# A fitted model's guesses for real and hypothetical materials (not first-principles results)

When amorphous SiO2–Al2O3–Sc2O3 (71.8 mol% SiO2, 15.4 mol% Al2O3, 12.8 mol% Sc2O3) is calculated with ML-r²SCAN (remark: a learned potential made the glass), the predicted E_g including tail states is 4.3 eV.
When amorphous As41Te59 is calculated with ML-HSE06 (remark: a learned potential made the glass), the predicted band gap E_g excluding band-tail states is 1.3 eV.
We ran ML-HSE06 on amorphous Al2O3–CaO–SiO2 (42.9 mol% Al2O3, 28.6 mol% CaO, 28.6 mol% SiO2) (remark: a learned potential made the glass) and found that its predicted E_g including tail states is 5.3 eV.
We ran ML-r²SCAN on amorphous Ga61Al24Ti15 oxynitride with 37% N (remark: a learned potential made the glass) and found that its predicted E_g including tail states is 2.4 eV.
We ran ML-r2SCAN+D3 on amorphous Si8Se92 (at.%) (remark: a learned potential made the glass) and found that its predicted band gap E_g excluding band-tail states is 1.7 eV.
We ran ML-r2SCAN+D3 on amorphous Ga38As7Te10S45 (at.%) (remark: a learned potential made the glass) and found that its predicted band gap E_g excluding band-tail states is 1.9 eV.
We ran ML-r2SCAN+D3 on amorphous Si35Sb10Se55 (at.%) (remark: a learned potential made the glass) and found that its predicted band gap E_g excluding band-tail states is 1.9 eV.
We ran ML-HSE06 on amorphous Ge28As27Se45 (at.%) (remark: a learned potential made the glass) and found that its predicted band gap E_g excluding band-tail states is 1.9 eV.
We ran ML-HSE06 on amorphous SiO2–La2O3 (73.4 mol% SiO2, 26.6 mol% La2O3) (remark: a learned potential made the glass) and found that its predicted E_g including tail states is 5.8 eV.
We ran ML-HSE06 on amorphous Si0.62Ta0.25Al0.13O1.52N0.36 (remark: a learned potential made the glass) and found that its predicted E_g including tail states is 3.7 eV.
When amorphous Ge25As33Te36Se6 (at.%) is calculated with ML-HSE06 (remark: a learned potential made the glass), the predicted band gap E_g excluding band-tail states is 1.4 eV.
When Ga63Si9As28 glass (at.%) is calculated with ML-HSE06 (remark: a learned potential made the glass), the predicted band gap E_g excluding band-tail states is 1.9 eV.
When amorphous Sb54Al46 oxide is calculated with ML-HSE06 (remark: a learned potential made the glass), the predicted E_g including tail states is 3.9 eV.
When amorphous Si0.7Al0.3O1.15N0.47 is calculated with ML-r²SCAN (remark: a learned potential made the glass), the predicted E_g including tail states is 3.8 eV.
When amorphous As9Sb5Te81Se5 (at.%) is calculated with ML-HSE06 (remark: a learned potential made the glass), the predicted band gap E_g excluding band-tail states is 1.1 eV.
We ran ML-HSE06 on amorphous La17S83 (at.%) (remark: a learned potential made the glass) and found that its predicted band gap E_g excluding band-tail states is 2.7 eV.
When amorphous Ge27Sb12Te19Se42 (at.%) is calculated with ML-r2SCAN+D3 (remark: a learned potential made the glass), the predicted band gap E_g excluding band-tail states is 1.3 eV.
We ran ML-HSE06 on amorphous Al2O3–Sc2O3 (85 mol% Al2O3, 15 mol% Sc2O3) (remark: a learned potential made the glass) and found that its predicted E_g including tail states is 5.3 eV.
When amorphous Sb51Ga42Te7 is calculated with ML-HSE06 (remark: a learned potential made the glass), the predicted band gap E_g excluding band-tail states is 1.4 eV.
When amorphous As74Al26 oxynitride with 26% N is calculated with ML-r²SCAN (remark: a learned potential made the glass), the predicted E_g including tail states is 2.7 eV.
When amorphous Ag2Ge22Si21Se55 (at.%) is calculated with ML-r2SCAN+D3 (remark: a learned potential made the glass), the predicted band gap E_g excluding band-tail states is 1.8 eV.
We ran ML-r²SCAN on amorphous La2O3–SrO–SiO2–Ta2O5 (29.5 mol% La2O3, 41.6 mol% SrO, 24.2 mol% SiO2, 4.7 mol% Ta2O5) (remark: a learned potential made the glass) and found that its predicted E_g including tail states is 4.0 eV.
We ran ML-HSE06 on amorphous Si0.73Mg0.27O1.28N0.3 (remark: a learned potential made the glass) and found that its predicted E_g including tail states is 4.6 eV.
We ran ML-r2SCAN+D3 on amorphous Si28Sb9Se57S6 (at.%) (remark: a learned potential made the glass) and found that its predicted band gap E_g excluding band-tail states is 2.2 eV.